# Neural-network predictions for known or invented materials (not first-principles results)

ML-r2SCAN with HSE06 band edges gives the point defect Be_Mn in monoclinic C₅H₄MnN₂O₅ [P2₁] (remark: further charges may be stable) a (0/-1) defect level above the top of the valence band of 3.44 eV.